Estimates, from a fitted model

# ML-estimated thermal conductivity κ [W/mK]; ML-estimated Debye temperature [kelvin]
Cd2Ag3C6N6O6F: 1.0 200
MgGeTe2: 1.4 220
Ba1.9Ca0.1NiMoO6: 3.2 430
Rb3GaPb6Br18: 0.28 120
Gd0.15Ho2.85Fe5O12: 4.6 500
HoSbRh: 10 250
As3Ni: 16 330
HoBP2: 10 400
Bi0.85Yb0.15BO3: 2.2 330
Sc0.17Yb1.83Si2O7: 4.3 500
YbCa2Bi2: 1.6 180
Al2AsN: 15 520
RbErCdS3 (space group Cmcm): 1.4 210
Dy3SbO7: 1.7 460
SrCS3: 1.0 260
Tl3AgSe2: 0.35 120